Surrogate-model predictions

compound, functional, remark, work of separation [J/m²]
PrOI(001)/hexagonal CdS(10-10) stack, ML-predicted r2SCAN+rVV10, -, 0.2
Pt(100)/ZrC(100) stack, ML-predicted r2SCAN+rVV10, -, 4
P21/m NbSe3(001) on Pm-3m Ca3SnO(100), ML-predicted r2SCAN+rVV10, this method failed a lab check: work of separation, 1.3
YGe(111)/Fe(111) stack, ML-predicted r2SCAN+rVV10, -, 2.9
Re(0001) on top of ZnF2(100) (rutile type), ML-predicted r2SCAN+rVV10, "this method has passed no lab check, and failed one on pairs that react", 0.8
P-6m2 MoP(10-11) on Pnma SnSe(100), ML-predicted r2SCAN+rVV10, this method failed a lab check: work of separation, 1.6
F-43m VFeSb(110) on Pbcm CaNb2O4(100), ML-predicted r2SCAN+rVV10, -, 1.6
P63/mcm Ti5Si3(10-10) on I-42d AgInTe2(110), ML-predicted r2SCAN+rVV10, this method failed a lab check: work of separation, 2.1
KI(100)/Sr2Ge(100) stack, ML-predicted r2SCAN+rVV10, -, 0.4
NdTe(100)/hexagonal NbN(10-10) stack, ML-predicted r2SCAN+rVV10, -, 1.6
SrMg2N2(0001)/KCl(100) stack, ML-predicted r2SCAN+rVV10, -, 0.3
CuAu3(100)/Ca3WO6(10-1) stack, ML-predicted r2SCAN+rVV10, this method failed a lab check: work of separation, 1.2